Na3Sb(0001) [P63/mmc] grown on ZrOS(110) [P213] was studied in ML-r2SCAN+rVV10 (remark: this method failed a lab check), where its interfacial work of separation equals 0.73 J/m2. P-62m CaP(10-10) on Fm-3m PbSe(110) was studied in ML-r2SCAN+rVV10 (remark: this method failed a lab check), where its interfacial work of separation equals 1.16 J/m2.